# Neural-network predictions

formula & functional & remark & conduction band offset E$_{c}$(BiScO$_{3}$) − E$_{c}$(SrGeO$_{3}$) [eV] \\
\hline
SrGeO$_{3}$–BiScO$_{3}$ heterointerface (substrate: SrHf$_{0.5}$Ti$_{0.5}$O$_{3}$(001)) & an ML model of a dielectric-dependent hybrid + SOC & this method failed a lab check & 2.09 \\